Compound; Symmetry; System; Method; Remark; Result
In0.75Ga0.25As/In0.5Ga0.5As0.5625Sb0.4375 interface (substrate: AlAs0.875Sb0.125(001)); -; -; ML-HSE06+SOC; this method failed a lab check; conduction band offset ΔEc (positive if lower in In0.75Ga0.25As) 0.41 eV
Sc2YZn8; Immm, no. 71; -; ML-DFT-r2SCAN; -; Drude plasma frequency 3.97 eV
La0.5Bi0.5YO3/PbSnO3 interface (substrate: SrSnO3(001)); -; -; an ML model of a dielectric-dependent hybrid+SOC; this method failed a lab check; valence band offset ΔEv (positive if lower in PbSnO3) 0.40 eV
SrMnWO6; P21/c, no. 14; -; ML-r2SCAN+U; -; ΔHf -2.44 eV atom⁻¹
Lu2MoO6; P2/c; Cu on Lu's site; an ML model of the study of a defect (r2SCAN, against HSE06's band edges); further charges may be stable; energy of formation of the defect with the Fermi energy at the gap centre, in the growth limit that favours it 1.53 eV
Cs2KHfMoF9; Immm, no. 71; -; ML-r2SCAN+U and HSE06; -; low-frequency dielectric constant 7.5
HgAs4; P41212; -; ML-DFT-r2SCAN; without LO-TO splitting; maximum zone-center phonon frequency (no LO-TO splitting) 264 cm⁻¹
Cs9Er2Bi7Te6O12; P-1, no. 2; -; ML-DFT-r2SCAN; -; r2SCAN-BTE orientationally averaged lattice thermal conductivity at 300 K in the isotopically pure limit 0.53 W m⁻¹ K⁻¹
largely disordered Mg3Au/Al2O3 interface, with 4.5 O/nm² at the interface; -; -; ML-DFT-r2SCAN; a learned potential made the glass; work per unit area to separate the interface without relaxation 3.07 J/m²
TiCr2/AlGaAs2(110) interface; -; -; ML-DFT-r2SCAN; -; specific interface energy γi 0.56 J/m²
Al0.75Ga0.25N/In0.5Ga0.5N interface (substrate: GaN(0001)); -; -; ML-HSE06+SOC; this method failed a lab check; conduction band offset ΔEc (positive if lower in Al0.75Ga0.25N) -1.58 eV
Hf15.2Ta11.3Y5.8O67.6 glass; -; -; ML-DFT-r2SCAN; a learned potential made the glass; static relative permittivity 19.2
Li(110) on top of PtS2(0001); -; -; ML-r2SCAN+rVV10; this method failed a lab check; ideal work of separation 1.77 J/m²
Sr3MnO5; I4/mcm, no. 140; -; ML-r2SCAN, quasi-harmonic to first order; -; average linear CTE at 300 K (r2SCAN) 14.6 ×10⁻⁶ K⁻¹
single-layer BiOBr/Os(10-10); -; -; ML-r2SCAN+rVV10; -; energy per unit area to separate the interface into unrelaxed slabs 0.64 J/m²
In0.125Al0.6875Ga0.1875As/AlAs0.5P0.5 interface (substrate: InP(001)); -; -; ML-HSE06+SOC; this method failed a lab check; conduction band offset ΔEc (positive if lower in In0.125Al0.6875Ga0.1875As) -0.36 eV
LaPGe2; Cmcm, no. 63; -; ML-DFT-r2SCAN; -; Drude plasma frequency 4.65 eV
Mo2C(101) on top of Bi2OS2(001), coincidence cell 2; -; -; ML-r2SCAN+rVV10; this method failed a lab check; ideal work of separation 2.36 J/m²
PbSnSeTe; R3m, no. 160; -; ML-r2SCAN+rVV10; -; G-modulus 24.0 GPa
VRuBe4; F-43m, no. 216; -; ML-DFT-r2SCAN; -; incompressibility 196 GPa
AgAu3Sn(1 1 1) surface; Cmcm, no. 63; -; ML-DFT-r2SCAN; -; work function φ 4.60 eV
Y9Sc7AlPd2Pt7Rh7; P1, no. 1; -; ML-DFT-r2SCAN; -; Drude plasma frequency 2.79 eV
ordered HfTa4.5Nb1.5C2N3; Pm, no. 6; -; ML-DFT-r2SCAN; -; predicted band gap Eg 0.00 eV
RbGeIO6; P312; (0001) surface; ML-DFT-r2SCAN; -; IP 5.03 eV